Estimated by a model fitted to DFT

Compound, Space group, Case, Functional, Remark, Result
α-Al2O3, -, C interstitial immediately neighbouring a vacancy on the O sublattice, ML-predicted HSE06, shallow levels aren't counted, transition level above valence band (0/-1) 5.56 eV
monoclinic HfO2, P21/c, nearest-neighbor pair of Sn on the Hf site and N at an O site, ML-HSE06, shallow levels aren't counted, +5/+4 charge-state transition energy above the VBM 0.57 eV
wurtzite AlN, -, B_Al-Se_N pair, ML-predicted HSE06, shallow levels aren't counted, position of the +1/0 level above the VBM 5.13 eV
wurtzite GaN, P63mc, vacant Ga site with an interstitial Cl atom as its nearest neighbour, ML-predicted HSE06, shallow levels aren't counted, ε(+1/0) referenced to the valence band edge 0.93 eV
baddeleyite (ZrO2), -, Ba on Zr's site next to interstitial H, ML-predicted HSE06, shallow levels aren't counted, +2/+1 thermodynamic level (from VBM) 0.52 eV
4H-SiC, P63mc, single Ge atom replacing Si next to Ga substituting for C, ML-predicted HSE06, shallow levels aren't counted, +1/0 level relative to the VBM 0.63 eV
α-quartz SiO2, -, P_O-Sc_Si complex, ML-HSE06, shallow levels aren't counted, transition level above valence band (0/-1) 4.29 eV